Surrogate-model predictions

compound, theory, remark, ideal work of separation [J/m^2]
Cmc2₁ Bi₂GeO₅(100) grown on Pbca PdS₂(001), ML-predicted r2SCAN+rVV10, -, 0.37
Fm-3m Ag(100) grown on I4/mmm NbGa₃(101), ML-predicted r2SCAN+rVV10, -, 2.18
Fm-3m BaF2(111) on R3m GeTe(11-20), ML-predicted r2SCAN+rVV10, -, 0.25
tugarinovite-structured WO₂(100)–Cd(0001) interface, ML-predicted r2SCAN+rVV10, "this method has passed no lab check, and failed one on pairs that react", 0.77
Cmcm CaPtO₃(010) grown on P4₂/nmc ZrO₂(101), ML-predicted r2SCAN+rVV10, -, 1.44
P6₃/mmc Mg(10-10) grown on Pm-3m TiIr₃(111), ML-predicted r2SCAN+rVV10, -, 3.1
Fm-3m HfN(100) grown on Fm-3m ZrO₂(111), ML-predicted r2SCAN+rVV10, this method failed a lab check: work of separation, 2.03
Cmcm SrSn(111) grown on R-3m NaInS₂(10-14), ML-predicted r2SCAN+rVV10, this method failed a lab check: work of separation, 0.69
P4₂/mnm ZnF₂(101) grown on R-3m Cs₂O(0001), ML-predicted r2SCAN+rVV10, -, 0.5
Al3Sc(111) on Ti2N(110) (anti-rutile structure), ML-predicted r2SCAN+rVV10, "this method has passed no lab check, and failed one on pairs that react", 2.96
P-6m2 TaN(11-20) grown on Pm-3m VRh₃(110), ML-predicted r2SCAN+rVV10, -, 4.09
Mo(110) on CeO2(111) (fluorite structure), ML-predicted r2SCAN+rVV10, this method failed a lab check: a work of adhesion's change between two substrates, 2.63
P63/mmc C(0001) on C2/m Zn2V2O7(110), ML-predicted r2SCAN+rVV10, this method failed a lab check: work of separation, 0.28
R-3m CdCl2(0001) on Cmcm CaSO4(001), ML-predicted r2SCAN+rVV10, -, 0.2
Al-ended 211 MAX-structured Ta₂AlC(0001)–Cu(111) interface, ML-predicted r2SCAN+rVV10, "this method has passed no lab check, and failed one on pairs that react", 3.43
Fm-3m Ni(110) grown on Cmc2₁ Sr₂Nb₂O₇(010), ML-predicted r2SCAN+rVV10, this method failed a lab check: work of separation, 1.14
Im-3m Li(110) on P21/c Sr2B2O5(001), ML-predicted r2SCAN+rVV10, this method failed a lab check: work of separation, 0.72
I4/mmm In(110) on Fm-3m Rb2O(110), ML-predicted r2SCAN+rVV10, this method failed a lab check: work of separation, 0.95
P4₂/nmc ZrO₂(100) grown on Pbca HfO₂(010), ML-predicted r2SCAN+rVV10, -, 2.09
Pm-3m SmRh(110) grown on Pm-3m YB₆(110), ML-predicted r2SCAN+rVV10, -, 3.1
Pm-3m Ti₃AlN(100) grown on R-3 Ba₂BiSbO₆(01-12), ML-predicted r2SCAN+rVV10, this method failed a lab check: work of separation, 1.32
P4₂/mcm AgTaF₆(001) grown on P2/c ScTaO₄(010), ML-predicted r2SCAN+rVV10, -, 1.01
VSi-ended A15-structured V₃Si(001)–Ca(111) interface, ML-predicted r2SCAN+rVV10, "this method has passed no lab check, and failed one on pairs that react", 2.39
P6₃/mmc Be(0001) grown on Pnma PtGe(101), ML-predicted r2SCAN+rVV10, -, 2.71
C2/m Sc₂Si₂O₇(010) grown on Pnma GeSe(100), ML-predicted r2SCAN+rVV10, -, 0.55
P42/mnm IrO2(100) on Fd-3m LaRu2(100), ML-predicted r2SCAN+rVV10, -, 4.42
Pa-3 CuS₂(110) grown on P4/nmm LaCuOS(001), ML-predicted r2SCAN+rVV10, this method failed a lab check: work of separation, 1.15
Fm-3m Co(111) grown on R-3m BaGeF₆(01-12), ML-predicted r2SCAN+rVV10, this method failed a lab check: work of separation, 0.51
Pm-3m LaZn(110) grown on R-3 CaSnO₃(0001), ML-predicted r2SCAN+rVV10, this method failed a lab check: work of separation, 1.1
F-43m ZnSe(110) grown on Ibam SiS₂(100), ML-predicted r2SCAN+rVV10, -, 0.16
Pm-3m ZrIr₃(111) grown on P4₂/mnm TiO₂(101), ML-predicted r2SCAN+rVV10, this method failed a lab check: work of separation, 2.09
P4/mcc NbTe4(100) on P3121 BeF2(10-11), ML-predicted r2SCAN+rVV10, this method failed a lab check: work of separation, 0.27